Estimates from a network trained on simulations for possibly hypothetical materials (not simulated directly).

[ML-r²SCAN+U+rVV10 shifted to the HSE06 gap] Tl2TiF6 (#12): estimated onset above band gap = 0.112 eV